ML-r²SCAN predicts that Zr4Al3N [Pm-3m] has a shear modulus G of 59 GPa. ML-HSE06 with spin–orbit coupling gives the InAs₁₋ₓPₓ (x = 0.4375)/GaSb heterojunction, (001) orientation, at the in-plane lattice constant of In₀.₇₅Al₀.₂₅As (remark: this method failed a lab check) a CBO (GaSb − InAs₀.₅₆₂₅P₀.₄₃₇₅) of 0.80 eV. ML-r²SCAN predicts that a solid solution of gold in titanium at a temperature of 650 K has a GB segregation free energy of -0.34 eV. ML-r²SCAN predicts that CoCu₂In₄ [Pnma, no. 62] has a ΔE_f of 0.00 eV atom⁻¹. ML-r2SCAN+U gives Ba₂HfMnO₆ [Cc, no. 9] a hole effective mass m_p* of 3.04 m0. ML-r2SCAN+U predicts that BaMnTiO₄ [P-1, no. 2] has a conduction-band effective mass of 1.81 m0. ML-r2SCAN+rVV10 gives Se₂O₃F₂ [P-1, no. 2] (for T = 300 K) a k_L (no isotope scattering) of 1.88 W m-1 K-1. ML-r²SCAN predicts that Ca₅ZrCu₇GeO₁₃ [P-31m, no. 162] has a shear modulus G of 36.6 GPa. ML-HSE gives LaNb2OsAuO7 [R3m] (remark: without LO-TO splitting) a highest phonon wavenumber at q = 0 (without LO–TO splitting) of 791 cm^-1. ML-HSE predicts that CsRb3Cd4Te4Se2 [P-1] has an estimated E_g of 2.22 eV. ML-r²SCAN gives Y3VFe8 [R3m] a ΔE_f of 0.04 eV atom⁻¹. ML-r²SCAN predicts that PdVGa(210) surface [Pnma, no. 62] has a surface energy per unit area of 1.56 J/m^2. an ML model of a learned potential gives amorphous Si₀.₇₂La₀.₂₄Ta₀.₀₄O₁.₉ a density of 3.44 g/cc. ML-r²SCAN predicts that NiMg₃₅O₃₆ [P3m1, no. 156] has an estimated E_g of 2.07 eV. ML-r2SCAN+rVV10 gives the dilute limit of Au doping in hafnium [R-3m, no. 166] a heat of solution with respect to the pure elemental solute of -0.42 eV. ML-r²SCAN predicts that Ba₂BiIr₃O₁₂ [C2/m, no. 12] has a ΔE_f of -1.41 eV atom⁻¹. ML-DD-RSH-CAM with spin-orbit coupling gives TaAsSe [Pnma, no. 62] an estimated E_g of 0.13 eV. ML-r²SCAN gives Cu₇GaSi₂ [I4/mmm, no. 139] an estimated E_g of 0.00 eV. ML-r2SCAN+U+rVV10 predicts that Rb₂Mn₃O₇ [P-1, no. 2] has a shear modulus G of 32.0 GPa. ML-RPBE gives the (01-18) surface of CaC2 [R-3m] a RPBE adsorption energy of H of 0.14 eV. ML-HSE gives Sr₂Ca₂P₂O(001) surface [I4/mmm, no. 139] (from the bulk band edges) a VBM depth below vacuum of 3.25 eV. ML-HSE06 with spin–orbit coupling gives ZnSe/ZnSe on ZnS(001) (remark: this method failed a lab check) a CBO (second layer − the first layer) of 0.01 eV. ML-PBEsol with spin–orbit coupling gives Cu₃Si₃Ag₁₀Pt₅ [C2/m, no. 12] a bulk resistivity at room temperature of 12.2 μΩ cm. ML-r²SCAN gives CdNi₃Ge₂ [P2/m, no. 10] a bulk resistivity at room temperature of 16.0 μΩ cm. ML-r²SCAN predicts that Ta₂Nb [Pbcn, no. 60] has a bulk resistivity at room temperature of 27.1 μΩ cm. ML-r²SCAN predicts that Gd2V5SnS11 [Pbam] has an estimated E_g of 0.07 eV. ML-r2SCAN+rVV10 gives P6/mmm YSi2(11-20) on P4/nmm NdOCl(001) (remark: this method failed a lab check) a work of separation (WoS) of 0.38 J/m^2. an ML model of a learned potential predicts that amorphous Si80Sc15Sr5 oxide has a density of 2.47 g/cc. ML-r2SCAN+rVV10 predicts that C₂₆H₂₄Br₂CoIr₄O₈ [P-1, no. 2] has a conduction-band effective mass of 9.1 m0. ML-r2SCAN+rVV10 with HSE06 band edges predicts that tetragonal ThOS(001) grown on cubic BaO(100) has a VBO (ThOS − BaO) of -1.31 eV. ML-r²SCAN predicts that SrPrAlO₄ [C2/c, no. 15] has a high-frequency relative permittivity of 3.68. ML-r2SCAN+rVV10 with HSE06 band edges predicts that the B1 NdTe(100)/cubic LaP(100) interface (remark: this method failed a lab check; 4f levels left out) has an n-type Schottky barrier height of -0.53 eV.